Ti5GaSn2 (P213, No. 198) / ML-r2SCAN meta-GGA / Debye temperature 398 K
CuZnGaAl (I-4m2) / ML-r2SCAN meta-GGA / Debye temperature 294 K
Cu2NiInTe4 (I-42m, No. 121) / ML-r2SCAN meta-GGA / Debye temperature 176 K
V3IrNb2 (P4/mmm, No. 123) / ML-r2SCAN meta-GGA / Debye temperature 377 K
La2ScPd2Rh (C2/m, No. 12) / ML-r2SCAN meta-GGA / Debye temperature 190 K
Sc8GeP3S4 (R-3m) / ML-r2SCAN meta-GGA / Debye temperature 537 K
MgPd2Zn2 (P4/mbm, No. 127) / ML-r2SCAN meta-GGA / Debye temperature 312 K
Li8InGa3IrRh3 (F-43m, No. 216) / ML-r2SCAN meta-GGA / Debye temperature 348 K
Rb3AuSn4 (Pmmn) / ML-r2SCAN meta-GGA / Debye temperature 126 K
Ba3Ca4Zn8Ni3 (P4/nmm, No. 129) / ML-r2SCAN meta-GGA / Debye temperature 210 K
SrSnSb2 (I4/mcm) / ML-r2SCAN+rVV10 / Debye temperature 196 K
NbAl12V3Mo8 (Pm) / ML-r2SCAN meta-GGA / Debye temperature 481 K